Estimated by a model fitted to DFT

{"compound": "wurtzite GaN", "space_group": "P63mc", "system": "tin in place of one gallium atom beside lithium substituting for gallium", "method": "ML-HSE06", "energy gain upon Li_Ga(-1) + Sn_Ga(+1) → Li_Ga–Sn_Ga(0) [eV]": 0.63}
{"compound": "α-Al2O3", "space_group": "R-3c", "system": "N_O-P_Al pair", "method": "surrogate HSE06", "neutral binding energy [eV]": 3.35}
{"compound": "2H-MoS2", "space_group": "P63/mmc", "system": "complex of La at a Mo site and Ta in place of one Mo atom", "method": "surrogate HSE06", "charge-conserving binding energy for La_Mo(+1) + Ta_Mo(-1) → La_Mo–Ta_Mo(0) [eV]": 0.55}
{"compound": "4H-SiC", "system": "substitutional Sb on the Si sublattice beside Be at a Si site", "method": "estimated HSE06", "binding energy (positive if they attract) (Fermi level at the conduction band's bottom) [eV]": 1.03}